ML-r2SCAN meta-GGA gives BaAg$_2$GeS$_4$ (Pna2$_1$) an ε$_∞$ (r2SCAN) of 5.81.
ML-r2SCAN meta-GGA gives Na3Zn2In3S8 (P-4) an ε$_∞$ (r2SCAN) of 4.56.
ML-r2SCAN meta-GGA gives Cd$_3$ZnPrRbSe$_2$S$_4$ (P6$_3$mc) an ion-clamped dielectric constant of 5.31.
ML-r2SCAN and HSE06 predicts that platinum oxide (PtO$_2$) (P2$_1$/c) has an ion-clamped dielectric constant of 8.6.